ML estimates for known or invented materials (not simulated directly)

PdTi$_6$BaO$_{15}$ in Cc
functional: ML-r2SCAN
electron effective mass m*: 5 m_0

ThZr2Cu4O8 in I-4
functional: ML-r2SCAN
electron effective mass m*: 0.7 m_0

RbSrLaS3 in Pnma
functional: ML-r2SCAN
electron effective mass m*: 0.8 m_0

C$_{19}$H$_{14}$N$_2$ in P-1
functional: ML-HSE06 with spin-orbit coupling where it matters, over all directions
electron effective mass m*: 5 m_0

Mn$_2$CaF$_6$ in P-31m
functional: ML-r2SCAN
electron effective mass m*: 0.6 m_0

BaRbCl$_3$ in R3c
functional: ML-r²SCAN+rVV10
electron effective mass m*: 0.5 m_0

VTaLi$_4$O$_6$ in C2
functional: ML-r²SCAN+U
electron effective mass m*: 6 m_0

WMo$_2$TiCs$_2$O$_{12}$ in P1
functional: ML-r2SCAN
electron effective mass m*: 4 m_0